Neural-network predictions for possibly hypothetical materials

a-GeO2-SiO2 (26 mol% SiO2, balance GeO2); ML-r2SCAN (remark: a learned potential made the glass); static dielectric constant ε0: 5.05
Sr53La31As16 metallic glass; ML-r2SCAN (remark: a learned potential made the glass); static dielectric constant ε0: 16.7
a-SnO2-Nb2O5-SiO2 (molar ratio 70.4:11.7:17.9); ML-r2SCAN (remark: a learned potential made the glass); static dielectric constant ε0: 13.6
a-Se77Sb12Te11; ML-r2SCAN (remark: a learned potential made the glass); static dielectric constant ε0: 16.4
a-TiO2-La2O3 (molar ratio 95.8:4.2); ML-r2SCAN (remark: a learned potential made the glass); static dielectric constant ε0: 32.2
amorphous Ti58P42 oxide; ML-r2SCAN (remark: a learned potential made the glass); static dielectric constant ε0: 14.0
a-B2O3-SiO2-Al2O3 (molar ratio 32.9:57.1:10); ML-r2SCAN (remark: a learned potential made the glass); static dielectric constant ε0: 3.90
a-Te41Ge37Sb14In8; ML-r2SCAN (remark: a learned potential made the glass); static dielectric constant ε0: 32.7
amorphous Zr47Sc47Sr6 oxide; ML-r2SCAN (remark: a learned potential made the glass); static dielectric constant ε0: 21.6
amorphous Sc86Ca14 oxynitride with 56% N; ML-r2SCAN (remark: a learned potential made the glass); static dielectric constant ε0: 22.4
a-SiO2-La2O3-B2O3 (molar ratio 78.8:13.9:7.3); ML-r2SCAN (remark: a learned potential made the glass); static dielectric constant ε0: 7.8
a-La2O3-ZrO2-WO3 (molar ratio 27.4:44.6:28); ML-r2SCAN (remark: a learned potential made the glass); static dielectric constant ε0: 20.9
amorphous Si72Y19Ni9 oxide; ML-r2SCAN (remark: a learned potential made the glass); static dielectric constant ε0: 6.51
a-MgO-HfO2 (molar ratio 87:13); ML-r2SCAN (remark: a learned potential made the glass); static dielectric constant ε0: 11.8
a-La2O3-TiO2-Nb2O5 (molar ratio 50:36.1:13.9); ML-r2SCAN (remark: a learned potential made the glass); static dielectric constant ε0: 24.3
a-Si0.5Ca0.27B0.14Y0.09O0.69N0.61; ML-r2SCAN (remark: a learned potential made the glass); static dielectric constant ε0: 10.1
amorphous Co49La29Ge22 oxide; ML-r2SCAN (remark: a learned potential made the glass); static dielectric constant ε0: 15.8
a-Se44Te25Ge23Ga8; ML-r2SCAN (remark: a learned potential made the glass); static dielectric constant ε0: 14.1
a-B2O3-La2O3 (48 mol% La2O3, balance B2O3); ML-r2SCAN (remark: a learned potential made the glass); static dielectric constant ε0: 14.7
a-Nb2O5-SnO2-SiO2-Sc2O3 (molar ratio 23.5:41.6:24.2:10.7); ML-r2SCAN (remark: a learned potential made the glass); static dielectric constant ε0: 14.6
a-Te41Se29Ti21S9; ML-r2SCAN (remark: a learned potential made the glass); static dielectric constant ε0: 24.5
a-ZnO-In2O3-WO3 (molar ratio 73.9:13.6:12.5); ML-r2SCAN (remark: a learned potential made the glass); static dielectric constant ε0: 15.5
amorphous Ga87H7N6 at 2.344 g/cm³; ML-r2SCAN (remark: a learned potential made the glass); static dielectric constant ε0: 20.3
a-Hf0.7Mg0.23Ti0.07O1.54N0.15; ML-r2SCAN (remark: a learned potential made the glass); static dielectric constant ε0: 19.2
a-Ba0.56Sc0.29Al0.15O0.57N0.43; ML-r2SCAN (remark: a learned potential made the glass); static dielectric constant ε0: 18.4
a-Ge0.51Nb0.4Al0.09O1.49N0.44; ML-r2SCAN (remark: a learned potential made the glass); static dielectric constant ε0: 13.6
non-crystalline Si35.2Ti2.4B2O24.8N35.6; ML-r2SCAN (remark: a learned potential made the glass); static dielectric constant ε0: 7.25
a-HfO2-Sc2O3 (molar ratio 77.3:22.7); ML-r2SCAN (remark: a learned potential made the glass); static dielectric constant ε0: 19.8
amorphous Ba53Mg47 oxide; ML-r2SCAN (remark: a learned potential made the glass); static dielectric constant ε0: 15.2
a-S41Sb36Ge23; ML-r2SCAN (remark: a learned potential made the glass); static dielectric constant ε0: 22.2
a-Si0.42Y0.33Sr0.2La0.05O0.61N0.66; ML-r2SCAN (remark: a learned potential made the glass); static dielectric constant ε0: 14.8
amorphous Si43C18B27N12 at 2.307 g/cm³; ML-r2SCAN (remark: a learned potential made the glass); static dielectric constant ε0: 15.2